Machine-learning estimates, not calculations

[estimated HSE06] c-BN, Y in place of one B atom beside Ta replacing a B atom: pair binding energy for a Fermi level at the valence band's top = 0.14 eV
[estimated HSE06] monoclinic HfO2, nearest-neighbor pair of a Na atom at an interstitial site and the Hf vacancy: binding energy in the neutral charge state = 5.92 eV
[ML-estimated HSE06] zinc-blende GaAs, N interstitial immediately neighbouring interstitial Na: binding energy (attraction positive) for N_i(-1) + Na_i(+1) → N_i–Na_i(0) = 0.82 eV
[ML-HSE06] α-quartz SiO2, Be_Si-V_O pair: neutral binding energy = 5.35 eV